Estimated by a model fitted to DFT

- Zr (0001)/rutile-structured RuO2 (110): ML-r²SCAN+rVV10 (remark: this method has passed no lab check, and failed one on pairs that react) work of separation W_sep 6.33 J/m2
- TiIr3 (110)/CoSn (20-21): ML-r²SCAN+rVV10 work of separation W_sep 3.55 J/m2
- Pt3Ge (101)/Hf (10-11): ML-r²SCAN+rVV10 work of separation W_sep 5.03 J/m2
- I-4 Zr3Te(100) on I-42m Cu2ZnGeSe4(001): ML-r²SCAN+rVV10 (remark: this method failed a lab check: work of separation) work of separation W_sep 2.01 J/m2